1. LiCu7 (space group Fm-3m), (331) facet: ML-r2SCAN vacuum work function 4.08 eV